ML-r²SCAN predicts that amorphous Na47In25Se28 (remark: a learned potential made the glass) has a static dielectric constant of 16. ML-r2SCAN with HSE06 band edges gives ZnS (001) covered by VPt2 (remark: this method failed a lab check) an electron barrier of 1.3 eV. ML-r²SCAN gives amorphous SiO2/HfO2 with an oxide layer of 50% Mg and 50% Ho (remark: a learned potential made the glass; this method failed a lab check; the HfO2 is largely crystalline) a threshold shift of -0.34 V. ML-r²SCAN gives Mn4BiCsTe3 (Amm2, no. 38) an electronic permittivity by r2SCAN of 7.0. ML-r²SCAN gives Mo6W (I4/mmm, no. 139) a mean linear thermal expansion at 300 K of 5 ppm/K. ML-r²SCAN predicts that the (40-1) surface of Zr2TiAl3Si2Ge (C2/m) has a surface energy of 1.5 J/m². ML-r2SCAN+rVV10 predicts that Sr(111) on NaTaO3(010) (orthorhombic perovskite structure) (remark: this method failed a lab check) has a work of separation of 1.0 J/m². ML-r2SCAN+rVV10 with HSE06 band edges gives Fm-3m Pb(111) on P63/mmc Zr2N2S(0001) (remark: this method failed a lab check) an electron barrier of -0.1 eV.